Surrogate-model predictions

| crystal | system | theory | result |
|---|---|---|---|
| α-quartz SiO2 | P_Si substitutional defect and substitutional Ag on the Si site on neighbouring sites | ML-HSE06 | binding energy evaluated at the valence band's top 0.19 eV |
| cubic diamond (C) | gallium in place of one carbon atom next to an oxygen atom occupying a carbon site | ML-estimated HSE06 | binding energy of the complex formed via Ga_C(0) + O_C(+1) → Ga_C–O_C(+1) 4.54 eV |
| zircon, ZrSiO4 | silver at a silicon site paired with a Sn_Si substitution | ML-predicted HSE06 | binding energy (positive if they attract) (Ag_Si(-1) + Sn_Si(0) → Ag_Si–Sn_Si(-1)) 0.21 eV |
| ferroelectric orthorhombic HfO2 | Lu atom occupying a Hf site next to Re replacing a Hf atom | surrogate HSE06 | binding energy (positive if they attract) (Lu_Hf(-1) + Re_Hf(+1) → Lu_Hf–Re_Hf(0)) 0.24 eV |